{"compound": "amorphous Si45Sc28Al27 oxide", "method": "ML-DFT-HSE06", "remark": "a learned potential made the glass", "estimated energy gap including band tails [eV]": 5.58}
{"compound": "As2TiO6", "space_group": "P42/mnm", "system": "(001) slab", "method": "ML-r2SCAN+U", "surface energy γ [J m-2]": 0.31}
{"compound": "a-HfO2–Cu3Mo interface", "method": "ML-DFT-r2SCAN", "remark": "a learned potential made the glass; this method failed a lab check", "effective workfunction Φ_eff [eV]": 3.97}
{"compound": "non-crystalline La0.37Al0.29Si0.18Hf0.16O1.67", "method": "ML-DFT-r2SCAN", "remark": "a learned potential made the glass", "low-frequency dielectric constant": 15.1}
{"compound": "TiZn15 intermetallic", "space_group": "P-6m2", "system": "(20-21) slab", "method": "ML-DFT-r2SCAN", "surface energy γ [J m-2]": 0.98}
{"compound": "La2YMgAl2Au2", "space_group": "P-1", "method": "ML-DFT-r2SCAN", "formation energy [eV/atom]": -0.64}
{"compound": "ArHgTe4Mo2", "space_group": "I41/amd", "method": "ML-r2SCAN+rVV10", "estimated band gap [eV]": 0.37}
{"compound": "a-HfO2–crystalline Co interface", "method": "ML-DFT-r2SCAN", "remark": "a learned potential made the glass; this method failed a lab check", "effective workfunction Φ_eff [eV]": 4.46}